Ba$_{2}$CuAsO$_{6}$ (I4/m) by ML-r2SCAN and HSE06 → optical dielectric constant 5.61
Ba$_{2}$Cu$_{3}$O$_{4}$Cl$_{2}$ (I4/mmm) by ML-HSE06 → optical dielectric constant 3.81
GeSbSe (C2/m) by ML-HSE06 → optical dielectric constant 11.8
AlGaTeSeS (Cc) by ML-r²SCAN → electronic dielectric permittivity ε$_{el}$ (r2SCAN meta-GGA) 6.29